Estimates, from a fitted model

Columns: ML-estimated fundamental gap [eV]; ML-estimated Debye temperature [kelvin]; ML-estimated high-frequency dielectric constant
H5PbIn2SIN6 [P21/c, no. 14], 2.17 215 4.70
CuGa0.99Al0.01Se2, 1.69 264 7.7
Re2Co3Te6Br3Cl10, 1.15 159 6.6
Na3Ag2As3S8, 2.20 208 5.6
Sn0.99Ge0.01Se, 0.88 190 17.1
Ca0.9Eu0.1As, 0.90 285 9.2
AgYS2, 2.59 244 6.1
WSe0.2Te1.8, 0.38 159 15.1
Rb3Sm4Ta3Si3O21, 4.51 399 3.50
BaCdGeS4, 3.31 227 4.91
BN0.9828Se0.0172, 5.63 1434 4.06
BaPr2HgS5, 2.23 235 6.5
Ga3AsP2, 2.08 402 9.6
KAsSe3, 1.78 156 5.9
Cs2KYCl6, 6.84 179 2.57
CdSe0.5Te0.5, 1.44 169 6.7